Estimates for ideal, clean interfaces

{"compound": "Si(111)/YCuS2(001) junction", "method": "ML-predicted r2SCAN+rVV10", "work of separation [J/m²]": 1.2}
{"compound": "Cd(0001) on RuO2(110) (rutile structure)", "method": "ML-predicted r2SCAN+rVV10", "remark": "this method has passed no lab check, and failed one on pairs that react", "work of separation [J/m²]": 1.4}
{"compound": "Pd3Sn(100)/SrTiO3(110) junction", "method": "ML-predicted r2SCAN+rVV10", "remark": "this method failed a lab check: work of separation", "work of separation [J/m²]": 1.2}
{"compound": "Fm-3m Au(110) on P-31c Ti6O(10-10)", "method": "ML-predicted r2SCAN+rVV10", "work of separation [J/m²]": 4.7}